Wherever a method is named below, the value is a machine-learned estimate of what it would give, not a calculation or measurement. Some random noise has been added.

The surrogate HSE06 result for the binding energy (neutral pair relative to its separate neutral parts, positive if bound) of the 1NN complex of As substituting for Ge with an extra Au atom between lattice sites in germanium is about 0.5 eV.
Result for Pd(001) on fluorite-type CdF2(111) with 4.0e14 atoms/cm² of Cl trapped beneath the film (remark: this method failed a lab check: a work of adhesion's change between two substrates), surrogate r2SCAN+rVV10 level, relaxed work of adhesion: 0.3 J/m2.
Note on SnO2 with a single Ni atom replacing Sn sitting right next to Na on the Sn sublattice (remark: all defects neutral): defect-pair binding energy with surrogate HSE06 is about 0.8 eV.
This section concerns the complex formed when an interstitial Li atom joins the AsV complex in Ge (Fd-3m) (remark: all defects neutral), whose interstitial-to-cluster binding energy in surrogate HSE06 is 1.9 eV.
Surrogate HSE06 predicts the neutral-pair binding energy for the Zr_W substitutional defect and an adsorbed Sc atom side by side in monolayer WSe2 to be 2.7 eV.
At the surrogate r2SCAN level, the best-site segregation energy for one In atom in place of a host Si atom at the junction of VIr and SiGe(001) (remark: an idealized interface) is -0.4 eV.
Method: surrogate r2SCAN; property: segregation energy (energy change on moving the dopant from inside the semiconductor to its most stable interface site); structure: a substitutional Be atom placed at the Ir2Si (Co2Si type)-on-Ge(111) interface (remark: an idealized interface); value: -1.0 eV.
Surrogate HSE06 pair binding energy for one Co atom adsorbed on the sheet and F at a site normally held by S in adjacent positions in the monolayer WS2 lattice (remark: all defects neutral): 1.2 eV.
When an interstitial Co atom paired with an extra Co atom between lattice sites at nearest-neighbour distance in SiGe is treated with surrogate HSE06, the pairing energy (isolated neutral defects minus neutral pair, positive if bound) is 0.9 eV.
Surrogate r2SCAN predicts the dopant segregation energy (best interface site relative to the semiconductor interior, negative if the interface is preferred) for an interface between Eu (bcc) and Si(001) containing vanadium at an interstitial site (remark: an idealized interface) to be about -2.85 eV.
According to surrogate HSE06, the pair stabilization energy (energy saved by combining two neutral defects into a neutral complex) for the nearest-neighbour pair of the Cl_F substitutional defect and one Sb atom in place of a host F atom in CaF2 equals about 0.0 eV.
For the Ag_In substitutional defect and substitutional Br on the As site side by side in In0.5Ga0.5As, with In and Ga in alternate (001) planes (the real alloy is mostly random), the binding energy (drop in energy from two distant neutral defects to one neutral pair) expected from surrogate HSE06 is 1.7 eV.
Method: surrogate r2SCAN; property: work of separation after relaxation; structure: Pt(111) on LiCl(110) (rock salt structure) with an amount of Al equivalent to 0.82 ML between them (remark: not checked against measurements); value: 0.2 J/m2.
Density functional theory with surrogate HSE06 puts the interstitial-to-cluster binding energy for a single Ta interstitial trapped by a monovacancy with one C substituted in its first shell in germanium (remark: all defects neutral) at 5.02 eV.
In this work, the segregation energy (minimum dopant energy over interface sites minus its energy within the semiconductor) for Ni at an interstitial site at the interface of Si(110) with an overlayer of Lu (hcp) (remark: an idealized interface) at the surrogate r2SCAN level is -1.6 eV.
If surrogate r2SCAN+rVV10 is used for a film of Ag(001) on MgF2(100) (rutile structure) with O at 3.6 atoms per nm² at the interface (remark: this method failed a lab check: a work of adhesion's change between two substrates), the resulting relaxed work of separation (cost per unit area of detaching the film, with the impurity on the more favourable face) is 0.41 J/m².
